Machine-learning estimates, not calculations

CSi in P6_3mc, no. 186, interstitial copper diffusion, 4H, q = -1 / ML-r2SCAN / migration barrier: 1.53 eV